Task: estimate the ML-DFT-r2SCAN result for hexagonal Mg₃PtAu₅ (space group P6₃/mcm).
Answer: ε″ (interband, 1.25 eV) 29.7